Learned estimates of DFT results (not simulated directly)

Crystal  Space group  Functional  Remark  d ln M/d ln V
EuPtGa  Pnma  ML-r2SCAN meta-GGA  -  0.04
Ce4RbS  P2/m, No. 10  ML-r2SCAN meta-GGA  -  1.16
Zn2In2FeSnAu3  P4/mmm  ML-r2SCAN meta-GGA  -  0.65
YMn2B2  I4/mmm, No. 139  ML-r2SCAN meta-GGA  -  1.44
Na5Mn3In3F23  P2/c, No. 13  ML-r2SCAN+U  -  0.06
Ca2GaIr3  P1, No. 1  ML-r2SCAN meta-GGA  -  3.94
MnPt6Ge  P4/mmm  ML-r2SCAN meta-GGA  -  0.37
NaZnRuF6  P-31c, No. 163  ML-r2SCAN meta-GGA  -  0.05
Mn2Co5Ir  Amm2  ML-r2SCAN meta-GGA  -  0.70
GeCu2S4  Fd-3m, No. 227  ML-r2SCAN meta-GGA  -  1.68
Cr2ZnC  P6_3/mmc, No. 194  ML-r2SCAN meta-GGA  -  2.04
MgMn4Tm2O12  C2, No. 5  ML-r2SCAN+U+rVV10  4f moments left out  0.39